Predictions of a model fitted to DFT (not first-principles results).

ML-r2SCAN+rVV10 gives a Pd(111) coating on Al-ended AlB2(0001) (aluminium diboride structure) (remark: this method failed a lab check) a work of separation of 4.32 J/m².

ML-r2SCAN+rVV10 predicts that Ca2OCl (space group P-1) has a shear modulus of 29.2 GPa.

ML-r2SCAN with hybrid band edges gives an a-Ba0.8Be0.2Te/4H-SiC gate stack (remark: a learned potential made the glass; this method failed a lab check) an electron barrier of 0.27 eV.

an ML model of the study of adsorption in HSE06 (starting from r2SCAN's structures) predicts that the (102) face of Pd2SnAs3 (palladium tin arsenide) (space group #115) has an adsorption energy of H by HSE06 of -0.14 eV.

ML-r2SCAN meta-GGA predicts that the (010) face of Na3Ta8B12 (sodium tantalum boride) (space group #12) has a work function of 2.85 eV.

ML-HSE06 hybrid DFT gives C15H12ClN5O (space group #4) an estimated band gap of 3.80 eV.

ML-r2SCAN+rVV10 predicts that Cs3Bi2Ta3O12 (cesium bismuth tantalum oxide) (space group #166) has an estimated band gap of 3.48 eV.

ML-r2SCAN+rVV10 gives glassy P0.87Hf0.13O1.19N0.83 (remark: a learned potential made the glass) a Young's modulus of 112 GPa.